Surrogate-model predictions

{"compound": "cubic Laves phase PrPt2(100) on top of rock-salt potassium iodide (100)", "method": "ML-predicted r2SCAN+rVV10", "remark": "this method failed a lab check: work of separation", "ideal work of separation (W_sep) [J m-2]": 0.6}